Estimates, from a fitted model

Columns: ML-estimated Young's modulus [gigapascals]; ML-estimated melting point [kelvin]; ML-estimated rigidity modulus [GPa]; ML-estimated thermal conductivity λ [W/(cm K)]
DyFe3.85Zn0.15P12, 278 1600 120 0.075
Dy3Nb0.29Ta0.71O7, 204 2400 80 0.011
Nb0.49Zr0.51B2, 544 3300 230 1.1
HfPC2, 322 2300 130 0.27
MgSeNi2Sb2, 108 1200 42 0.16
Ti0.1V0.9O, 233 2200 90 0.065
Cs4Nd2Mo3O14, 50 1500 19 0.012
(TiH4)2PF6 (I41/amd), 37.9 480 15 0.023
SrGe2H6O8, 63 900 24 0.018
Cl3F, 11.2 170 4.3 0.012
Sn0.3Ge0.7, 86 780 36 0.078
SbPd6, 111 1400 38 0.23
Er1.58Ca3.42Ge4, 94 1700 39 0.069
Ho2In17, 39.2 710 15 0.29
Tm3CuSi7Ni30, 224 1600 80 0.15
LaNi4As2, 152 1500 56 0.08